Rough figures, taken from calculations and perturbed at random

When the V_O-V_O complex in monoclinic ZrO2 is calculated with approximate HSE06 (remark: at or just beyond a band edge in HSE06), the transition level above valence band (-2/-3) is 4.94 eV.

We ran approximate HSE06 on an extra O atom between lattice sites adjacent to the Ge_Si substitutional defect in Si-I and found that its defect-pair binding energy for Ge_Si(0) + O_i(0) → Ge_Si–O_i(0) is 0.27 eV.

We ran approximate HSE06 on the Sn-on-Ga substitution paired with a vacancy on the Ga sublattice at nearest-neighbour distance in wurtzite GaN and found that its -1/-2 level relative to the VBM is 1.88 eV.

We ran approximate HSE06 on the O monovacancy adjacent to a single La atom replacing Hf in hafnon (HfSiO4) and found that its transition level above valence band (+2/+1) is -0.15 eV.

When a complex of Sn occupying one Hf site and H at an interstitial site at nearest-neighbour separation in monoclinic HfO2 (P21/c) is calculated with approximate HSE06, the binding energy at E_F = the host's own trapped hole's level is 0.41 eV.

When the N interstitial with charge -1 in GaAs (zinc-blende) is calculated with approximate r2SCAN, the migration barrier (in all three dimensions) is 1.57 eV.

When a complex of O at a N site and O replacing a N atom in h-BN (P63/mmc) is calculated with approximate HSE06 (remark: the host may rearrange around O_N–O_N(-2)), the energy gain upon O_N(-1) + O_N(-1) → O_N–O_N(-2) is 2.63 eV.

We ran approximate HSE06 on Mg on In's site next to Zr on In's site in bixbyite In2O3 and found that its binding energy, neutral complex from neutral partners is 2.58 eV.

We ran approximate HSE06 on Si replacing a C atom beside As at a Si site in 4H-SiC (P63mc) (remark: As_Si–Si_C can rearrange into a lower defect) and found that its fixed-charge binding energy for As_Si(+1) + Si_C(0) + 2 e⁻ → As_Si–Si_C(-1) is 0.29 eV.

We ran approximate r2SCAN on interstitial Cl diffusion in InP (F-43m) (zinc-blende, charge +1) and found that its migration energy (in all three dimensions) is 1.38 eV.

When the nearest-neighbour pair of one S atom in place of a host O atom and an extra O atom between lattice sites in β-Ga2O3 is calculated with approximate HSE06, the neutral-state association energy is 0.88 eV.

When the Mg_Al-Si_Al pair in wurtzite AlN is calculated with approximate HSE06, the binding energy when E_F lies at the valence band's top is 0.42 eV.

When a complex of Si substituting for Sc and interstitial H in bixbyite Sc2O3 is calculated with approximate HSE06, the binding energy (positive if they attract) (Si_Sc(+1) + H_i(+1) → Si_Sc–H_i(+2)) is 0.22 eV.

We ran approximate HSE06 on the nearest-neighbour pair of an interstitial O atom and an interstitial O atom in low quartz (SiO2) and found that its binding energy of the 0 complex is 1.98 eV.

When Cl on O's site next to a vacancy of O in α-Al2O3 is calculated with approximate HSE06, the transition level for +1/0 relative to the VBM is 6.68 eV.

We ran approximate HSE06 on the Na_Zn-V_Zn pair in zinc-blende ZnS (remark: the host may rearrange around Na_Zn–v_Zn(0); Na_Zn–v_Zn can rearrange into a lower defect) and found that its binding energy (positive if they attract) (between neutral defects) is 1.18 eV.

When the first-neighbour pair formed by the H_i defect and a single Hf vacancy in HfZrO4 (Pc) (an ordered alloy) is calculated with approximate HSE06 (remark: the host may rearrange around v_Hf–H_i(0); v_Hf(0) can rearrange into a lower defect; the host may rearrange around v_Hf(0); v_Hf can rearrange into a lower defect), the neutral binding energy is 5.22 eV.